These notes report only estimates from a machine-learned model of what the named methods would give, not calculations or measurements. Some random noise has been added.

The predicted total cluster binding energy for the Zn2V cluster in diamond-cubic Ge (Fd-3m) (remark: all defects neutral), using ML-estimated hybrid DFT (HSE06), is 2.3 eV.
The ML-estimated hybrid DFT (HSE06) E<sub>b</sub> for neutral pair from neutral constituents (positive = bound) for a pair made of silver at the germanium position and interstitial sulfur in zinc-blende SiGe (ordered alloy structure) is about 1.4 eV.
Next is a monovacancy with three Ga substituted in its first shell in diamond cubic Si (Fd-3m) with one niobium atom in an interstitial position attached, where ML-estimated hybrid DFT (HSE06) puts the interstitial trapping energy (energy before capture minus energy after, neutral charge states throughout) at about 2.2 eV.
When Si-site Re next to Cu at an interstitial site (Re(Si)–Cuᵢ) in 4H-silicon carbide (P6₃mc) is treated with ML-estimated hybrid DFT (HSE06), the binding energy Eb (> 0 is attractive) for neutral pair from neutral constituents is 2.6 eV.
We consider H on Ge's site next to interstitial Li in diamond-cubic Ge (Fd-3m), for which the ML-estimated hybrid DFT (HSE06) pairing energy (neutral defects, > 0 is attractive) is 1.3 eV.
Using ML-estimated hybrid DFT (HSE06), we find that the binding energy Eb (positive if bound) for neutral pair from neutral constituents for a Ni–Cu defect pair (Ni_Si–Cuᵢ) in zinc-blende SiGe (ordered alloy) is 1.52 eV.
Here the binding energy (positive if they attract) (between neutral defects) for a complex of O-site Si and the N interstitial (Si(O)–Nᵢ) in tetragonal SnO is given by ML-estimated hybrid DFT (HSE06) as about 1.91 eV.
